Estimates, from a fitted model

For each compound: ML-estimated formation enthalpy [eV/atom]; ML-estimated volume per atom [Å³]
monoclinic uranium iron selenide (U1.38Fe1.62Se6) [C2/m, #12] = -0.85, 23
GaFe2Pu = -0.29, 15.9
tetragonal plutonium disulfide (PuS2) [P4/nmm, #129] = -1.85, 21
Hf2Zr2USO14 = -3.17, 14.0
BaPuH2O4 = -2.56, 13.0
Cs2NaAc2InBr12 = -2.00, 36
thorium ditelluride (ThTe2) = -1.40, 31
NaPaCl6 = -2.07, 30
intermetallic ThIr4 = -0.57, 17.7
thorium triselenide (ThSe3) = -1.52, 27
cesium neptunium oxide (Cs4NpO5) = -2.31, 23
cesium potassium plutonium chloride (Cs2KPuCl6) = -2.38, 35
cubic Cs2PoCl6 [Fm-3m, #225] = -1.55, 32
intermetallic U5Ni4 = -0.21, 18.0
intermetallic Th0.4Y0.6 = -0.04, 33
neptunium(V) chloride (NpCl5) = -1.77, 28
cubic PoS2 [Fm-3m, #225] = -0.05, 25
O4SnU = -2.88, 13.2
barium plutonium silver sulfide (Ba3Pu3Ag4S11) = -1.61, 24
U0.93Se0.07H8O8 = -1.40, 10.0
intermetallic GdThCoSn4 = -0.60, 24
plutonium(III) bromide (PuBr3) = -2.03, 29
barium neptunium oxide (BaNp2O6) = -3.41, 15.7
AmP3Mo = -0.88, 17.7